Machine-learning estimates, not calculations

Within ML-r2SCAN+rVV10, orthorhombic KNbO₃(100) with an orthorhombic CoAsS(010) overlayer is found to have a work of separation of 0.41 J/m².
Within ML-r2SCAN+rVV10, Sb(0001)/N-ended Ti₃AlN(111) (remark: this method has passed no lab check, and failed one on pairs that react) is found to have a work of separation of 0.81 J/m².
rhombohedral RbPrSe₂(0001) with an orthorhombic NiGe(101) overlayer was studied in ML-r2SCAN+rVV10 (remark: this method failed a lab check: work of separation), where its work of separation equals 0.48 J/m².
Within ML-r2SCAN+rVV10, cubic LaS(100) with a hexagonal Ti₂InN(0001) overlayer is found to have a work of separation of 1.97 J/m².
rock-salt LiI(100) with a cubic TaN(100) overlayer was studied in ML-r2SCAN+rVV10 (remark: this method failed a lab check: work of separation), where its work of separation equals 0.51 J/m².
Within ML-r2SCAN+rVV10, antiperovskite Na₃OCl(100) with a C15 PrMg₂(100) overlayer (remark: this method failed a lab check: work of separation) is found to have a work of separation of 1.79 J/m².
trigonal SnS₂(0001) with an orthorhombic SiS₂(100) overlayer was studied in ML-r2SCAN+rVV10, where its work of separation equals 0.14 J/m².
tetragonal BaHfN₂(001) with a tetragonal Sn(110) overlayer was studied in ML-r2SCAN+rVV10 (remark: this method failed a lab check: work of separation), where its work of separation equals 0.97 J/m².
CsCl-type TmTl(100) with a cubic LuRh₂(111) overlayer was studied in ML-r2SCAN+rVV10, where its work of separation equals 3.87 J/m².
trirutile MgSb₂O₆(001) with a PbFCl-type BaHBr(001) overlayer was studied in ML-r2SCAN+rVV10, where its work of separation equals 0.76 J/m².
Within ML-r2SCAN+rVV10, C2/c ZrMo2O8(11-1) on P42/mnm ZnF2(110) is found to have a work of separation of 0.83 J/m².
Within ML-r2SCAN+rVV10, perovskite YScO₃(001) with a cubic CoAl(110) overlayer (remark: this method failed a lab check: work of separation) is found to have a work of separation of 1.64 J/m².